Calculated results with some random noise added

Task: estimate the approximate HSE06 result for a nearest-neighbor pair of a Si_Hf substitution and Al substituting for Si in HfSiO4 (space group I41/amd) (remark: Al_Si–Si_Hf can rearrange into a lower defect; the host may rearrange around Al_Si–Si_Hf(+2); the host may rearrange around Si_Hf(+2)).
Answer: binding energy for E_F pinned at the valence band's top 0.6 eV

Task: estimate the approximate HSE06 result for a nearest-neighbor pair of a vacant O site and Hf at a La site in hexagonal La2O3 (space group P-3m1).
Answer: fixed-charge binding energy (q = -3) 0.95 eV

Task: estimate the approximate HSE06 result for a nearest-neighbor pair of a Be interstitial and Zn substituting for Ga in wurtzite GaN (space group P63mc).
Answer: binding energy with pair and constituents neutral 4.02 eV

Task: estimate the approximate HSE06 result for the Be_C-H_i pair in diamond (C).
Answer: binding energy (positive if they attract) (Be_C(-1) + H_i(+1) → Be_C–H_i(0)) 3.9 eV

Q: What does approximate HSE06 give for a complex of In in place of one Ga atom and Zr in place of one Ga atom in β-Ga2O3?
A: The binding energy for E_F pinned at the conduction band's bottom is -0.11 eV.

Task: estimate the approximate HSE06 result for Be on the Al sublattice as a nearest neighbour of a single Si atom replacing Al in wurtzite AlN.
Answer: binding energy (positive if they attract) (between neutral defects) 5.43 eV

Q: What does approximate HSE06 give for Ca occupying one Y site next to one Si atom in place of a host Y atom in cubic Y2O3 (space group Ia-3) (remark: the host may rearrange around Ca_Y–Si_Y(+2); the host may rearrange around Ca_Y(+1))?
A: The binding energy evaluated at the host's own trapped hole's level is 0.66 eV.